Machine-learning estimates, not calculations

orthorhombic FeAl3Si2(001)/orthorhombic Sb2Se3(100)
functional: ML-estimated r²SCAN+rVV10
remark: this method failed a lab check: work of separation
work of separation: 1.5 J/m²

Imma BaAg2(011) on P63/mmc V2GaC(10-10)
functional: ML-estimated r²SCAN+rVV10
work of separation: 1.1 J/m²

hexagonal AlB2(10-11)/hexagonal LaCu2(10-11)
functional: ML-estimated r²SCAN+rVV10
work of separation: 2.4 J/m²

B1 NdTe(100)/hexagonal ZnO(10-10)
functional: ML-estimated r²SCAN+rVV10
remark: this method failed a lab check: work of separation
work of separation: 1.3 J/m²

tetragonal TaO2(100)/orthorhombic PbO(100)
functional: ML-estimated r²SCAN+rVV10
remark: this method failed a lab check: work of separation
work of separation: 0.4 J/m²

hexagonal ScB2(10-11)/monoclinic Ir4Si5(001)
functional: ML-estimated r²SCAN+rVV10
work of separation: 3.2 J/m²

orthorhombic Si2N2O(010)/trirutile ZnSb2O6(100)
functional: ML-estimated r²SCAN+rVV10
work of separation: 3.3 J/m²

cubic CeO2(111)/tetragonal Ag2BaGeS4(100)
functional: ML-estimated r²SCAN+rVV10
work of separation: 0.6 J/m²

face-centered cubic Au(111)/cubic NdB6(111)
functional: ML-estimated r²SCAN+rVV10
work of separation: 1.9 J/m²

cubic LaNi2(110)/rhombohedral perovskite PrAlO3(10-14)
functional: ML-estimated r²SCAN+rVV10
remark: this method failed a lab check: work of separation
work of separation: 1.8 J/m²

hexagonal BN(0001)/orthorhombic CsS(011)
functional: ML-estimated r²SCAN+rVV10
work of separation: 0.2 J/m²

cubic Cu3Au(111)/hexagonal C(0001)
functional: ML-estimated r²SCAN+rVV10
work of separation: 0.4 J/m²

I-42m V3S(110) on Fm-3m TiC(100)
functional: ML-estimated r²SCAN+rVV10
work of separation: 4 J/m²

rhombohedral YOF(0001)/trigonal BaMg2Bi2(0001)
functional: ML-estimated r²SCAN+rVV10
work of separation: 0.4 J/m²

trigonal Ti6O(10-10)/hexagonal Zn(0001)
functional: ML-estimated r²SCAN+rVV10
work of separation: 3.2 J/m²

tetragonal FePt(101)/cubic Ba3SnO(110)
functional: ML-estimated r²SCAN+rVV10
work of separation: 1.1 J/m²

cubic antiperovskite Ca3PN(110)/tetragonal ScVO4(101)
functional: ML-estimated r²SCAN+rVV10
work of separation: 1.8 J/m²

orthorhombic YGe3(010)/monoclinic Bi2In4S9(100)
functional: ML-estimated r²SCAN+rVV10
remark: this method failed a lab check: work of separation
work of separation: 1.4 J/m²

cubic Laves phase YRh2(111)/cubic Mg2Si(110)
functional: ML-estimated r²SCAN+rVV10
remark: this method failed a lab check: work of separation
work of separation: 2.4 J/m²

Pm-3m HfRu(110) on I4/mmm Rb2CaH4(001)
functional: ML-estimated r²SCAN+rVV10
remark: this method failed a lab check: work of separation
work of separation: 0.8 J/m²

trigonal PtSe2(0001)/orthorhombic MgSiN2(100)
functional: ML-estimated r²SCAN+rVV10
remark: this method failed a lab check: work of separation
work of separation: 0.7 J/m²

P42/mnm SnO2(100) on R-3m CuInO2(01-12)
functional: ML-estimated r²SCAN+rVV10
work of separation: 1.5 J/m²

pyrochlore Bi2Ir2O7(100)/TiSi2(010) [Cmcm]
functional: ML-estimated r²SCAN+rVV10
work of separation: 3.1 J/m²

cubic HfRu(100)/pyrochlore Gd2Ti2O7(100)
functional: ML-estimated r²SCAN+rVV10
remark: this method failed a lab check: work of separation
work of separation: 2.4 J/m²

SnO2-ended BaSnO3(001) (cubic perovskite structure)–Ba(110) interface
functional: ML-estimated r²SCAN+rVV10
remark: this method failed a lab check: a work of adhesion's change between two substrates
work of separation: 2.9 J/m²

face-centered cubic Pt(111)/monoclinic MoO2(100)
functional: ML-estimated r²SCAN+rVV10
work of separation: 2.1 J/m²

ζ-Fe2N-type V2C(010)/cubic TmAu(111)
functional: ML-estimated r²SCAN+rVV10
work of separation: 3.2 J/m²

P63/mmc Ti3SiC2(0001) on R3m NiS(11-20)
functional: ML-estimated r²SCAN+rVV10
work of separation: 4 J/m²

face-centered cubic Au(111)/tetragonal Nb5Se4(110)
functional: ML-estimated r²SCAN+rVV10
work of separation: 1.4 J/m²

P21/m Nb2Se3(10-1) on I4/mcm W5Si3(101)
functional: ML-estimated r²SCAN+rVV10
work of separation: 1.6 J/m²

L12 ScRh3(110)/cubic VH2(111)
functional: ML-estimated r²SCAN+rVV10
work of separation: 3.3 J/m²

cubic LaPt2(110)/cubic Nb3Sn(110)
functional: ML-estimated r²SCAN+rVV10
work of separation: 3.7 J/m²